Surrogate-model predictions

Q: What does ML-predicted HSE06 give for Cd on Hf's site next to Ta on Hf's site in monoclinic HfO2 (remark: shallow levels aren't counted)?
A: The energy of the +1/0 transition above the valence band top is 0.87 eV.

Task: estimate the ML-estimated HSE06 result for the Sn_Al-Zr_Al pair in wurtzite AlN (remark: shallow levels aren't counted).
Answer: E(0/-1) − E_VBM 4.63 eV

Q: What does ML-predicted HSE06 give for Hf on Be's site next to interstitial H in wurtzite BeO [P63mc] (remark: shallow levels aren't counted)?
A: The transition level for -1/-3 relative to the VBM is 9.24 eV.

Task: estimate the ML-HSE06 result for the first-neighbour pair formed by substitutional Cl on the O site and one F atom in place of a host O atom in ceria (CeO2) [Fm-3m] (remark: shallow levels aren't counted).
Answer: ε(+4/+2) referenced to the valence band edge 0.46 eV

Q: What does ML-estimated HSE06 give for C at a site normally held by F immediately neighbouring In on the Ca sublattice in cubic CaF2 (remark: shallow levels aren't counted)?
A: The location of ε(-1/-2) above the valence band edge is 9.03 eV.

Q: What does ML-estimated hybrid DFT (HSE06) give for a substitutional P impurity at the Si site adjacent to a vanadium interstitial defect in quartz (SiO<sub>2</sub>) [P3<sub>2</sub>21] (remark: shallow levels aren't counted)?
A: The (+/0) donor level above the valence band is 5.13 eV.

Task: estimate the estimated HSE06 result for Ba on In's site next to Si on Ga's site in InGaZnO4 [P2/m] (an ordered alloy) (remark: shallow levels aren't counted).
Answer: (+1/0) level measured from the valence band maximum 0.57 eV

Q: What does ML-HSE06 give for the 1NN complex of F at an interstitial site with the Co interstitial in 4H-SiC [P63mc] (remark: shallow levels aren't counted)?
A: The thermodynamic +1/0 level above the valence band is 1.2 eV.

Task: estimate the estimated HSE06 result for Fe on B's site next to Ti on B's site in bulk hexagonal BN (remark: shallow levels aren't counted).
Answer: +1/0 thermodynamic level (from VBM) 2.09 eV

Q: What does ML-estimated HSE06 give for the Mg_Ga-Cr_i pair in alpha-GaN (remark: shallow levels aren't counted)?
A: The transition level for +1/0 relative to the VBM is 2.25 eV.

Q: What does ML-estimated HSE06 give for a complex of Re at a Ti site and interstitial H in rutile TiO2 [P42/mnm] (remark: shallow levels aren't counted)?
A: The transition level above valence band (+2/+1) is 2.88 eV.

Task: estimate the ML-predicted HSE06 result for the nearest-neighbour configuration of the As_O substitutional defect and Sc substituting for Hf in HfZrO4 [Pc] (an ordered alloy) (remark: shallow levels aren't counted).
Answer: +2/0 charge-state transition energy above the VBM 2.47 eV

Q: What does ML-HSE06 give for Li on the Al site beside La on the Al site in alpha-Al2O3 [R-3c] (remark: shallow levels aren't counted)?
A: The location of ε(+1/0) above the valence band edge is 0.96 eV.

Q: What does ML-estimated HSE06 give for the Cr_i-N_i complex in silicon (remark: shallow levels aren't counted)?
A: The +1/0 charge-state transition energy above the VBM is 0.42 eV.

Task: estimate the ML-HSE06 result for one Cl atom in place of a host O atom and substitutional Sc on the Si site side by side in zircon, ZrSiO4 (remark: shallow levels aren't counted).
Answer: transition level above valence band (+1/0) 0.71 eV

Q: What does ML-predicted HSE06 give for W replacing a Zr atom beside Ca in place of one Zr atom in monoclinic ZrO2 [P21/c] (remark: shallow levels aren't counted)?
A: The E(-1/-2) − E_VBM is 3.97 eV.

Q: What does estimated HSE06 give for Mg at a site normally held by Ga and the La-on-Ga substitution on neighbouring sites in β-Ga2O3 (remark: shallow levels aren't counted)?
A: The (+1/0) level measured from the valence band maximum is 0.63 eV.

Task: estimate the estimated HSE06 result for the nearest-neighbour pair of substitutional Hf on the C site and substitutional Si on the C site in diamond (remark: shallow levels aren't counted).
Answer: ε(+1/0) referenced to the valence band edge 2.13 eV

Q: What does estimated HSE06 give for one N atom in an interstitial position with an extra Ni atom between lattice sites as its nearest neighbour in wurtzite ZnO (remark: shallow levels aren't counted)?
A: The transition level above valence band (+3/+2) is 0.03 eV.

Q: What does ML-estimated HSE06 give for As on P's site next to interstitial Mn in zinc-blende InP [F-43m] (remark: shallow levels aren't counted)?
A: The thermodynamic charge transition level (+1/0) from the valence band is 1.05 eV.